Estimates, from a fitted model

Columns: ML-estimated melting point [K]; ML-estimated Young's modulus [GPa]; ML-estimated thermal expansion coefficient α [×10⁻⁶ K⁻¹]
K3BrO: 931 33 28.3
EuIn: 1235 49 21.0
Co3In2Se2: 1150 110 13.9
Sb3Br7: 440 17 32.9
Yb0.3Y0.7Mo0.99O0.006: 1535 80 8.6
Zr0.85Ti0.15Fe2: 1811 190 10.4
I2O7: 465 58 28.8
monoclinic CsBeH3 (space group P2_1/c, #14): 737 26 25.4
Ba2Mg(FeO3)2: 1812 120 9.6
MnSi2S5: 1072 46 11.5
GaGePt: 996 90 12.3
Gd26In9Co8: 1160 71 13.5
Cs3Sc2Br9: 1023 21 32.4
CsAg5(PS4)2: 960 33 16.2
Rb2Hg9Te4Se6: 923 31 16.5
orthorhombic BaCdSiSe4 (space group Ama2, #40): 1284 42 12.9